Estimates, from a fitted model

Right, the ML-estimated electron effective mass of Cd<sub>1.15</sub>In<sub>1.66</sub>Sc<sub>0.04</sub>Sn<sub>0.15</sub>O<sub>4</sub> (Fd-3m) is 0.195 m_e.
Right, the ML-estimated electron effective mass of NaCdSb (sodium cadmium antimonide) is 0.173 m_e.